ML estimates.

Crystal; Functional; Remark; Work of separation W_sep [J m-2]
Al(111) coating on rock salt-structured TaC(110); ML-r2SCAN+rVV10; this method failed a lab check; 3.63
Ag(111) on VN(001) (rock salt structure); ML-r2SCAN+rVV10; this method failed a lab check; 1.34
Pt3Sn(111) on Y2SiO5(001) (X2 oxyorthosilicate structure); ML-r2SCAN+rVV10; this method failed a lab check; 1.10
Pb(111) coating on anti-anatase-structured Mo₂N(100); ML-r2SCAN+rVV10; this method failed a lab check; 1.75
Mo(110) on TiSi(001) (FeB structure); ML-r2SCAN+rVV10; this method failed a lab check; 4.13
Ag(001) on Ta2C(01−12) (anti-CdI2 structure); ML-r2SCAN+rVV10; this method failed a lab check; 2.69
Cu₃Au(111) coating on niobium monoxide-structured NbO(110); ML-r2SCAN+rVV10; this method failed a lab check; 2.61
V(110) coating on B-terminated aluminium diboride-structured NbB₂(0001); ML-r2SCAN+rVV10; this method failed a lab check; 6.14